{"compound": "Ag2CuPS4", "space_group": "Pmn21", "system": "(010) surface plane", "method": "ML-r2SCAN+rVV10", "IP [eV]": 5.34}
{"compound": "LaFS", "space_group": "P21/m", "method": "ML-r2SCAN+rVV10", "mh* [m₀]": 1.17}
{"compound": "Ni2RaAsN", "space_group": "P21/m", "method": "ML-r²SCAN", "remark": "without LO-TO splitting", "highest optical phonon frequency at Γ [cm^-1]": 699}
{"compound": "Ni2Cu5Sn4Sb4", "space_group": "R-3", "method": "ML-r²SCAN", "E_form [eV per atom]": -0.02}
{"compound": "crystalline Mo3HfN4/a-HfSiO4 interface, with 2 interfacial O atoms per nm²", "method": "ML-r²SCAN", "remark": "a learned potential made the glass; this method failed a lab check", "effective work function (EWF) [eV]": 4.62}
{"compound": "TlNbO3", "space_group": "Pnma", "system": "(001) surface, from the bulk band edges", "method": "ML-r²SCAN", "IP [eV]": 5.43}
{"compound": "K2ThF6", "space_group": "Immm", "system": "temperature: 300 K", "method": "ML-r²SCAN", "isotope-pure lattice thermal conductivity (LTC) [W/(m K)]": 2.10}
{"compound": "Ca3La3Ta2Mo2Au30", "space_group": "R-3m", "method": "ML-r²SCAN", "E_form [eV per atom]": -0.39}
{"compound": "NaCd2AlO4", "space_group": "Pmn21", "system": "(010) surface", "method": "ML-r²SCAN", "surface energy per unit area [J/m^2]": 0.82}
{"compound": "Be2Mn2Ga3Rh5S16", "space_group": "P2/m", "system": "(011) surface plane", "method": "ML-r²SCAN", "surface energy per unit area [J/m^2]": 0.80}
{"compound": "NpB2O6", "space_group": "C2", "method": "ML-HSE", "optical dielectric constant": 3.17}
{"compound": "LiMgP", "space_group": "P-43m", "system": "Se_P defect", "method": "ML-r2SCAN with HSE06 band edges", "remark": "further charges may be stable", "acceptor ionization energy (0/-1) [eV]": 2.47}
{"compound": "Pd7Se2(10-1)/trigonal Si3N4(10-10) junction", "method": "ML-r2SCAN+rVV10", "remark": "this method failed a lab check", "W_sep [J/m^2]": 2.03}
{"compound": "β-Al0.25In0.25Ga1.5O3/β-(AlxGa1−x)2O3 (x = 0.25) heterojunction, coherently strained to (−201)-oriented β-AlIn0.25Ga0.75O3", "method": "an ML model of a dielectric-dependent hybrid+SOC", "remark": "this method failed a lab check", "conduction-band offset (second layer minus the first layer) [eV]": 0.23}
{"compound": "Fm-3m Rh(111) on Pnnm CaCl2(010)", "method": "ML-r2SCAN+rVV10 with HSE06 band edges", "remark": "this method failed a lab check", "electron injection barrier [eV]": 3.44}
{"compound": "amorphous SiLaYOxNy (Si:La:Y = 50:44:6, O:N = 78:22)", "method": "ML-r²SCAN", "remark": "a learned potential made the glass", "ΔEf [eV per atom]": -2.93}
{"compound": "monolayer PdSe2/Ni(111) interface", "method": "ML-r2SCAN+rVV10 with HSE06 band edges", "remark": "this method failed a lab check", "electron injection barrier [eV]": 1.03}
{"compound": "Re(0001)–SnO2(101) interface", "method": "ML-r2SCAN+rVV10", "remark": "this method failed a lab check", "W_sep [J/m^2]": 2.68}
{"compound": "CdP2", "space_group": "P43212", "system": "N_P defect, at the chemical potential limit most favorable to the defect", "method": "ML-r2SCAN with HSE06 band edges", "remark": "further charges may be stable", "energy of defect formation with the Fermi level at the gap centre [eV]": 1.74}
{"compound": "amorphous Si0.68Zn0.32O1.68", "method": "ML-r²SCAN", "remark": "a learned potential made the glass", "εs": 5.72}
{"compound": "CaAu2P2", "space_group": "P-3m1", "method": "ML-r²SCAN", "remark": "without LO-TO splitting", "highest optical phonon frequency at Γ [cm^-1]": 336}
{"compound": "NaSi2As3", "space_group": "Cc", "system": "(11-2) surface plane", "method": "ML-r²SCAN", "IP [eV]": 4.73}
{"compound": "film of a-TbO1.29N0.14 on monolayer MoTe2", "method": "ML-r2SCAN with hybrid band edges", "remark": "a learned potential made the glass; this method failed a lab check; 4f levels left out", "conduction-edge offset (insulator minus the semiconductor) [eV]": 2.57}
{"compound": "HCuPdF5", "space_group": "Cmm2", "method": "ML-r²SCAN", "average electron effective mass [m₀]": 7.6}
{"compound": "amorphous Ga oxynitride with 20% N", "method": "ML-HSE", "remark": "a learned potential made the glass", "estimated bandgap energy with band tails included [eV]": 3.32}
{"compound": "HfV2Ni4As4", "space_group": "Pm", "system": "(013) surface plane", "method": "ML-r²SCAN", "workfunction [eV]": 4.50}
{"compound": "largely disordered La3Os/a-Al2O3 interface", "method": "ML-r²SCAN", "remark": "a learned potential made the glass", "work of adhesion Wad for rigid separation [J/m^2]": 3.49}
{"compound": "LuSi on AlN(000-1)", "method": "ML-r2SCAN with HSE06 band edges", "remark": "this method failed a lab check", "electron injection barrier [eV]": 2.58}
{"compound": "LaTiCuW", "space_group": "Fm-3m", "system": "(210) surface plane", "method": "ML-r²SCAN", "workfunction [eV]": 3.04}
{"compound": "amorphous Pb0.68Si0.32O1.32", "method": "ML-r2SCAN with HSE06's shift", "remark": "a learned potential made the glass; this method failed a lab check", "estimated Tauc bandgap Eg [eV]": 3.36}
{"compound": "C2H3AgN6O2", "space_group": "P21/c", "method": "ML-HSE", "estimated VBM–CBM gap [eV]": 3.79}
{"compound": "NbV29CS49", "space_group": "Immm", "method": "ML-r²SCAN", "E_form [eV per atom]": -1.13}